# A fitted model's guesses for possibly hypothetical materials

YBa3Pd4O12 in Im-3; ML-r2SCAN+U; predicted band gap 0.00 eV
CeScRuRh in P4mm; ML-r2SCAN; predicted band gap 0.00 eV
La2Sc2Sb2P in I4/mmm; ML-r2SCAN+rVV10; predicted band gap 0.00 eV
Hf12AlSi8Ge6 in Cmcm; ML-r2SCAN; predicted band gap 0.00 eV
RbPbScO4 in P212121; ML-r2SCAN; predicted band gap 2.06 eV
GeReSn17N30H11 in P1; ML-r2SCAN; predicted band gap 0.46 eV
Ca2BN2H in Pnma; ML-r2SCAN; predicted band gap 3.40 eV
La4RhPTe2 in P2/m; ML-PBEsol; predicted band gap 0.00 eV